{"formula": "rhombohedral Sc₄Mo₃C₇", "sg": "#166", "xc": "ML-r2SCAN", "shear modulus G [GPa]": 156}
{"formula": "Sr2AuO3", "sg": "Cmcm", "xc": "ML-r2SCAN", "shear modulus G [GPa]": 40}